Estimated by a model fitted to DFT

We ran estimated r2SCAN+rVV10 on trigonal Te(101̄0) on a monoclinic BaBiO₃(010) substrate and found that its work of separation is 0.7 J/m².
When cubic TiW(100) [bcc (100)] on a TiO₂(100) (P4₂/mnm) substrate is calculated with estimated r2SCAN+rVV10 (remark: this method failed a lab check: work of separation), the work of separation is 2.49 J/m².
We ran estimated r2SCAN+rVV10 on cubic TiRu(100) on a tetragonal AgLaOS(001) substrate (remark: this method failed a lab check: work of separation) and found that its work of separation is 2.73 J/m².
We ran estimated r2SCAN+rVV10 on cubic Rh(111) on a monoclinic Ni₃Sn₄(100) substrate and found that its work of separation is 3.46 J/m².
We ran estimated r2SCAN+rVV10 on hexagonal WC(112̄0) on an orthorhombic Ag₃Sn(021) substrate and found that its work of separation is 2.45 J/m².
We ran estimated r2SCAN+rVV10 on cubic VH₂(111) on a tetragonal Pt₂Si(101) substrate and found that its work of separation is 2.08 J/m².
We ran estimated r2SCAN+rVV10 on Fm-3m HoAs(100) on P63/mmc Pt2Si3(10-10) and found that its work of separation is 1.54 J/m².
When Pm-3n Nb3Te(110) on Pnma CaTiO3(001) is calculated with estimated r2SCAN+rVV10 (remark: this method failed a lab check: work of separation), the work of separation is 2.38 J/m².
When tetragonal CrO₂(110) on a trigonal Ti₂O(101̄0) substrate is calculated with estimated r2SCAN+rVV10, the work of separation is 5.29 J/m².
We ran estimated r2SCAN+rVV10 on cubic KMgF₃(100) on an orthorhombic KNbO₃(010) substrate and found that its work of separation is 0.81 J/m².
We ran estimated r2SCAN+rVV10 on R-3m KTbS2(0001) on F-43m BeS(111)B and found that its work of separation is 0.38 J/m².
We ran estimated r2SCAN+rVV10 on hexagonal NbGe₂(101̄0) on a monoclinic TaAs₂(201̄) substrate and found that its work of separation is 2.23 J/m².
When P6/mmm NdGa2(0001) on P41212 SiO2(101) is calculated with estimated r2SCAN+rVV10 (remark: this method failed a lab check: work of separation), the work of separation is 2.78 J/m².
We ran estimated r2SCAN+rVV10 on orthorhombic KO(111) on a cubic CaF₂(111) substrate and found that its work of separation is 0.25 J/m².
We ran estimated r2SCAN+rVV10 on La(001) on a PdCoO₂(011̄1) (delafossite type) substrate (remark: this method has passed no lab check, and failed one on pairs that react) and found that its work of separation is 3.9 J/m².
When tetragonal BaS₃(101) on a cubic ThO₂(111) substrate is calculated with estimated r2SCAN+rVV10, the work of separation is 0.56 J/m².
When cubic VH₂(111) on a cubic Ni₃Si(111) substrate is calculated with estimated r2SCAN+rVV10, the work of separation is 2.78 J/m².
When tetragonal TaP(101) on a cubic NaI(100) substrate is calculated with estimated r2SCAN+rVV10 (remark: this method failed a lab check: work of separation), the work of separation is 0.44 J/m².
We ran estimated r2SCAN+rVV10 on tetragonal CuAu(001) on a cubic Pt(111) substrate and found that its work of separation is 4.31 J/m².
When C2/m Nb2Se(100) on P-3m1 Ti2O(01-11) is calculated with estimated r2SCAN+rVV10, the work of separation is 2.41 J/m².
We ran estimated r2SCAN+rVV10 on hexagonal NbSe₂(0001) on a hexagonal Hf₅Si₃(0001) substrate and found that its work of separation is 2.41 J/m².
When hexagonal V₂GaC(0001) on a trigonal Mg₄Ta₂O₉(0001) substrate is calculated with estimated r2SCAN+rVV10 (remark: this method failed a lab check: work of separation), the work of separation is 2.65 J/m².
When R-3m RbHoS2(0001) on R-3m NiCl2(0001) is calculated with estimated r2SCAN+rVV10, the work of separation is 0.19 J/m².
We ran estimated r2SCAN+rVV10 on trigonal TiSe₂(0001) on a cubic NbO(100) substrate and found that its work of separation is 1.94 J/m².